Calculated results with some random noise added

At the approximate HSE06 level, Lu in place of one Hf atom in ferroelectric orthorhombic HfO2 shows a transition level above valence band (0/-1) of 0.9 eV.